| Crystal | Symmetry | System | Theory | Remark | Result |
|---|---|---|---|---|---|
| Hf3Mg2Zr3C4 | Cmme | - | ML-PBEsol | - | energy of formation -0.65 eV per atom |
| Sc in Rh at 900 K | - | - | ML-r2SCAN | - | free energy of segregation to grain boundaries -0.43 eV |
| LiAlH4 | I41/a | - | ML-r2SCAN | - | static permittivity 12.9 |
| a-In0.55Bi0.32Nb0.13Ox | - | - | ML-r2SCAN+rVV10 | a learned potential made the glass | formation energy -1.88 eV/atom |
| In3Ir5S12 | C2/c | - | ML-r2SCAN+rVV10 | - | hole mass 1.45 m_e |
| Fm-3m SrS(100) on F-43m GaAs(100), fit 2 | - | - | ML-r2SCAN+rVV10 with HSE06 band edges | - | valence offset (film less substrate) -1.96 eV |
| Ba4Pd3Rh | Pmm2 | - | ML-r2SCAN | - | bulk modulus 33.8 GPa |
| amorphous titanium lanthanum oxynitride (Ti0.95La0.05O1.83N0.096) | - | - | ML-r2SCAN with HSE06's shift | a learned potential made the glass; this method failed a lab check | predicted Tauc gap 3.75 eV |
| ZnSiP2 | I-42d | Si-site Ir (IrSi) | ML-DD-RSH-CAM | further charges may be stable | transition level above valence band (0/-1) 1.37 eV |
| (010) Ga7PN8 surface | Cmc21 | - | ML-r2SCAN+rVV10 | - | surface energy 1.39 J/m² |
| La2Au3Al4Ge | P-4m2 | - | ML-r2SCAN | - | shear modulus 42.3 GPa |
| a-Si0.54Mg0.31Sr0.15Ox | - | - | ML-HSE06 | a learned potential made the glass | predicted gap with tail states 5.43 eV |
| CaHf4Mn3Cr3O24 | P1 | - | ML-r2SCAN | - | static permittivity 17.4 |
| (0001) PbLaBiO6 surface | P312 | from the bulk band edges | ML-HSE06 | - | ionization potential 7.28 eV |
| (001) HoCoC2 surface | Amm2 | - | ML-r2SCAN | - | surface energy 1.99 J/m² |
| CsBaVO4 | Pm | - | ML-HSE06 | - | electronic permittivity 3.05 |